compound	symmetry	theory	estimated band gap with spin-orbit coupling [eV]
cubic GaAu₂	Fm-3m	ML-DFT (r2SCAN)	0.00
triclinic Si₁₈H₁₃N₃	P-1	ML-hybrid DFT (HSE06)	2.20